Estimated by a model fitted to DFT

When a film of Cr(110) on BaF2(110) is calculated with surrogate r2SCAN+rVV10 (remark: this method failed a lab check: a work of adhesion's change between two substrates), the ideal work of separation (W_sep) is 0.63 J/m².

When a HoRh(110)/VB(001) junction is calculated with surrogate r2SCAN+rVV10, the separation work is 3.93 J/m².

When a CrB4(101)/ZrIr3(100) junction is calculated with surrogate r2SCAN+rVV10, the separation work is 5.09 J/m².

We ran surrogate r2SCAN+rVV10 on a Co2MnGe(111)/ScAl3C3(0001) junction (remark: this method failed a lab check: work of separation) and found that its separation work is 3.49 J/m².

We ran surrogate r2SCAN+rVV10 on Pm-3m FeNi3(110) on Fd-3m C(110) (remark: this method failed a lab check: work of separation) and found that its separation work is 4.58 J/m².

We ran surrogate r2SCAN+rVV10 on a Mg(10-10)/AlN(0001)B junction (remark: this method failed a lab check: work of separation) and found that its separation work is 2.23 J/m².

When an YNi2(111)/HfPdSn(110) junction is calculated with surrogate r2SCAN+rVV10 (remark: this method failed a lab check: work of separation), the separation work is 3.13 J/m².

When a Nb2GaC(10-10)/Nb(110) junction is calculated with surrogate r2SCAN+rVV10, the separation work is 2.84 J/m².

We ran surrogate r2SCAN+rVV10 on R-3m PdCoO2(01-12) on P4/nmm PrOCl(001) (remark: this method failed a lab check: work of separation) and found that its separation work is 0.5 J/m².

When a ScB2(0001)/SnO2(101) junction is calculated with surrogate r2SCAN+rVV10 (remark: this method failed a lab check: work of separation), the separation work is 5.8 J/m².

We ran surrogate r2SCAN+rVV10 on a TbAs(100)/SrAg5(0001) junction and found that its separation work is 1.46 J/m².

We ran surrogate r2SCAN+rVV10 on a LaSb(100)/RhSi(100) junction and found that its separation work is 2.09 J/m².

When a film of Ba(110) on MgF2(101) is calculated with surrogate r2SCAN+rVV10 (remark: this method failed a lab check: a work of adhesion's change between two substrates), the ideal work of separation (W_sep) is 0.56 J/m².

We ran surrogate r2SCAN+rVV10 on a GeF2(101)/MoSe2(0001) junction and found that its separation work is 0.19 J/m².

We ran surrogate r2SCAN+rVV10 on Ca(001) on B-ended NbB2(0001) (aluminium diboride structure) (remark: this method has passed no lab check, and failed one on pairs that react) and found that its ideal work of separation (W_sep) is 3.08 J/m².

When Cmcm Pd3S(110) on Fd-3m Si(110) is calculated with surrogate r2SCAN+rVV10 (remark: this method failed a lab check: work of separation), the separation work is 3.12 J/m².